Surrogate-model predictions

compound	functional	remark	interfacial work of separation [J/m^2]
P63/mmc Pm(0001) on Cmcm VB(010)	ML-r²SCAN+rVV10	-	3.62
Au(111) (Fm-3m) grown on Nb6C5(110) (C2/m)	ML-r²SCAN+rVV10	-	2.75
Fm-3m TaC(100) on P41212 Ti5Si4(001)	ML-r²SCAN+rVV10	-	2.24
BaBr2(101) (Pnma) grown on GaN(10-10) (P6_3mc)	ML-r²SCAN+rVV10	-	0.86
ScPt3(100) (Pm-3m) grown on ZrN(100) (Fm-3m)	ML-r²SCAN+rVV10	-	3.21
Ni3Si(111) (Pm-3m) grown on AuSn(10-10) (P6_3/mmc)	ML-r²SCAN+rVV10	-	2.14
YH2(110) (Fm-3m) grown on TaN(100) (Fm-3m)	ML-r²SCAN+rVV10	-	1.91
Sb2Te(0001) (P-3m1) grown on Ti2AlC(0001) (P6_3/mmc)	ML-r²SCAN+rVV10	-	2.44
YAg(100) (Pm-3m) grown on BaS3(001) (P-42_1m)	ML-r²SCAN+rVV10	this method failed a lab check: work of separation	3.97
Hf5Te4(100) (I4/m) grown on ZnGeP2(110) (I-42d)	ML-r²SCAN+rVV10	this method failed a lab check: work of separation	1.25
Cr2AlC(0001) (P6_3/mmc) grown on HfTe3(001) (P2_1/m)	ML-r²SCAN+rVV10	-	2.05
GaN(0001)B (P6_3mc) grown on MoS2(0001) (R3m)	ML-r²SCAN+rVV10	-	0.5
Re(0001) (P6_3/mmc) grown on Pd2Si(11-21) (P-62m)	ML-r²SCAN+rVV10	-	4.24
Pd3Sn(100) (Pm-3m) grown on AgAuF4(100) (I4/mcm)	ML-r²SCAN+rVV10	this method failed a lab check: work of separation	1.18
AuSn4(010) (Ccce) grown on Al(100) (Fm-3m)	ML-r²SCAN+rVV10	-	1.42
Fm-3m Cu(110) on R-3m KTbS2(10-14)	ML-r²SCAN+rVV10	this method failed a lab check: work of separation	1.23
AuSn4(010) (Ccce) grown on CuAlO2(11-20) (R-3m)	ML-r²SCAN+rVV10	this method failed a lab check: work of separation	0.68
BaTe(100) (Fm-3m) grown on BeTe(100) (F-43m)	ML-r²SCAN+rVV10	-	0.62
YPd3(100) (Pm-3m) grown on B13C2(01-15) (R-3m)	ML-r²SCAN+rVV10	-	3.7
Cmcm ZrSi2(010) on Pm-3m Mg3NF3(100)	ML-r²SCAN+rVV10	this method failed a lab check: work of separation	1.1
Y3Ge5(010) (Fdd2) grown on Mg(0001) (P6_3/mmc)	ML-r²SCAN+rVV10	-	1.25
ErSb(100) (Fm-3m) grown on RbCl(100) (Fm-3m)	ML-r²SCAN+rVV10	this method failed a lab check: work of separation	0.28
CuAu3(111) (Pm-3m) grown on Cu(110) (Fm-3m)	ML-r²SCAN+rVV10	-	3
V2AlC(0001) (P6_3/mmc) grown on HfO2(100) (Pca2_1)	ML-r²SCAN+rVV10	this method failed a lab check: work of separation	2.55
Sc3InN(100) (Pm-3m) grown on Ni3P(110) (I-4)	ML-r²SCAN+rVV10	-	3.08
PrHg(110) (Pm-3m) grown on TaRuSb(110) (F-43m)	ML-r²SCAN+rVV10	this method failed a lab check: work of separation	2.45
Co2MnSi(110) (Fm-3m) grown on Y2BiO2(101) (I4/mmm)	ML-r²SCAN+rVV10	-	1.5
Cmcm TiSi2(001) on I4/mmm Sr2ZnN2(110)	ML-r²SCAN+rVV10	this method failed a lab check: work of separation	1.49
NbRh3(100) (Pm-3m) grown on PdTe(10-10) (P6_3/mmc)	ML-r²SCAN+rVV10	-	2.93
I4/mmm MoSi2(110) on R-3 BiI3(0001)	ML-r²SCAN+rVV10	this method failed a lab check: work of separation	1.06
I4/mcm W2B(101) on R-3m GaGeTe(0001)	ML-r²SCAN+rVV10	this method failed a lab check: work of separation	1.48
P4/mmm FePt(101) on Pnma Pd3B(010)	ML-r²SCAN+rVV10	-	2.8